# Values estimated by a neural network for materials that may not exist (not calculations)

[ML-HSE06] Cu2PuK2Se4 [No. 12]: predicted spin-orbit-corrected direct band-gap energy = 0.6 eV
[ML-HSE06] Bi2Tl3LaS3O3 [No. 160]: predicted spin-orbit-corrected direct band-gap energy = 1.1 eV
[ML-HSE06] Tl4O4AtCl3 [No. 99]: predicted spin-orbit-corrected direct band-gap energy = 1.2 eV
[ML-r²SCAN] HfSr2F8 [No. 62]: predicted spin-orbit-corrected direct band-gap energy = 7.6 eV